A fitted model's guesses for known or invented materials (not simulated directly):

When Ca<sub>2</sub>PdGa<sub>3</sub> (space group Pmm2, no. 25) is calculated with ML-DFT-r2SCAN, the mean interband ε2 from 800 to 2500 nm is 23.9.
When Sr2OBrCl (space group C2/m) is calculated with ML-r2SCAN+rVV10 shifted to the HSE06 gap, the Abbe number is 39.0.
We ran ML-DFT-r2SCAN on NiCuZn (space group Imma) and found that its elastic constant (C33) is 224 GPa.
We ran ML-DFT-r2SCAN on Sr4MgCdBr12 (space group C2/m) and found that its mean sound speed is 1.72 km/s.